Surrogate-model predictions

[surrogate HSE06 hybrid DFT] bixbyite In2O3 (Ia-3, cubic), In-Sb pair (In_O–Sb_In): E_bind (energy cost of separating the pair) for In_O³⁺ + Sb_In²⁺ → (In_O-Sb_In)⁵⁺ = -1.42 eV
[estimated HSE06 hybrid DFT] h-BN (P63/mmc), Cl on N's site next to W on B's site: E_bind (energy cost of separating the pair) for Cl_N⁰ + W_B¹⁻ → (Cl_N-W_B)¹⁻ = 2.84 eV
[surrogate HSE06 hybrid DFT] diamond (C), Be-Na pair (Be_C–Na_C): E_bind (energy cost of separating the pair) for Fermi energy at mid-gap = 4.32 eV
[ML-estimated HSE06 hybrid DFT] diamond-cubic Ge (Fd-3m), Al on Ge's site next to interstitial Ni: E_bind (energy cost of separating the pair) for Fermi energy at mid-gap = 0.18 eV
[estimated HSE06 hybrid DFT] anatase TiO2 (I41/amd, tetragonal), La-Ti pair (La_Ti–Ti_i): E_bind (energy cost of separating the pair) for La_Ti¹⁻ + Ti_i⁴⁺ → (La_Ti-Ti_i)³⁺ = 0.57 eV
[surrogate HSE06 hybrid DFT] β-Ga2O3 (C2/m), La on Ga's site next to Nb on Ga's site (remark: shallow levels aren't counted): (2+/1+) double donor level above the valence band = 2.87 eV
[ML-HSE06 hybrid DFT] 4H-SiC (P63mc, hexagonal), Zn-F pair (Zn_C–F_i): E_bind (energy cost of separating the pair) for Zn_C⁰ + F_i¹⁻ → (Zn_C-F_i)¹⁻ = 1.45 eV
[surrogate HSE06 hybrid DFT] 2H-WS2 (P63/mmc), La on W's site next to Nb on W's site: E_bind (energy cost of separating the pair) for neutral defects = 0.7 eV
[ML-r2SCAN meta-GGA] wurtzite GaN, O_i migration, 2- charge state: migration barrier = 1.65 eV
[surrogate r2SCAN meta-GGA] orthorhombic Si2N2O, N-vacancy-assisted migration of N-site S, 4+ charge state: migration barrier = 3.43 eV
[surrogate HSE06 hybrid DFT] InGaZnO4 (P2/m, monoclinic), La-Nb pair (La_In–Nb_In), long-range-ordered alloy: E_bind (energy cost of separating the pair) for Fermi energy at mid-gap = 0.19 eV
[ML-predicted HSE06 hybrid DFT] diamond cubic Si (Fd-3m, cubic), F-Pd pair (F_Si–Pd_Si) (remark: shallow levels aren't counted): (0/1-) acceptor level above the valence band = 0.71 eV
[ML-estimated HSE06 hybrid DFT] HfZrO4 (Pc, monoclinic), Sr-W pair (Sr_Hf–W_Hf), long-range-ordered alloy (remark: shallow levels aren't counted): (0/1-) acceptor level above the valence band = 3.45 eV
[surrogate HSE06 hybrid DFT] Y2O3 (Ia-3), Mn migration by the interstitial mechanism, bixbyite, charge +1: migration barrier = 0.97 eV
[ML-estimated HSE06 hybrid DFT] ZB InP, Nb-P pair (Nb_In–P_In) (remark: shallow levels aren't counted): (2+/1+) double donor level above the valence band = 0.94 eV
[ML-estimated HSE06 hybrid DFT] monoclinic HfO2 (P21/c, monoclinic), Cu-O pair (Cu_i–O_i): E_bind (energy cost of separating the pair) for neutral defects = 3.91 eV
[estimated HSE06 hybrid DFT] MgO (Fm-3m, cubic), Y-H pair (Y_Mg–H_i): E_bind (energy cost of separating the pair) for neutral defects = 3.34 eV
[ML-HSE06 hybrid DFT] wurtzite AlN, Fe-vacancy pair (Fe_Al–v_N) (remark: shallow levels aren't counted): (2+/1+) double donor level below the conduction band = 4.44 eV
[ML-estimated HSE06 hybrid DFT] theta-Al2O3, La-S pair (La_Al–S_O): E_bind (energy cost of separating the pair) for neutral defects = 0.23 eV
[ML-predicted HSE06 hybrid DFT] cubic boron arsenide, pair made of a Br-for-As substitution and a native As interstitial: E_bind (energy cost of separating the pair) for Br_As¹⁺ + As_i¹⁻ → (Br_As-As_i)⁰ = 1.49 eV
[ML-r2SCAN meta-GGA] zinc-blende GaAs, Sr_i migration, 2+ charge state: migration barrier = 1.45 eV
[estimated r2SCAN meta-GGA] ordered zinc-blende InGaAs2, Ni_i migration, 2+ charge state: migration barrier = 0.57 eV
[estimated HSE06 hybrid DFT] rutile SnO2 (P42/mnm), interstitial C next to interstitial H: E_bind (energy cost of separating the pair) for C_i²⁺ + H_i¹⁺ → (C_i-H_i)³⁺ = -0.21 eV
[ML-estimated HSE06 hybrid DFT] HfSiO4 (I41/amd, tetragonal), Be-Mg pair (Be_Si–Mg_Hf): E_bind (energy cost of separating the pair) for Be_Si⁰ + Mg_Hf⁰ → (Be_Si-Mg_Hf)⁰ = 1.24 eV